Estimated by a model fitted to DFT

Pm-3m MgPd(111) on I4/mmm WSi2(001) | ML-predicted r2SCAN+rVV10 | work of separation 3.4 J/m²
Re(0001)–bismite-structured Bi2O3(010) interface | ML-predicted r2SCAN+rVV10 (remark: this method failed a lab check: a work of adhesion's change between two substrates) | work of separation 1.31 J/m²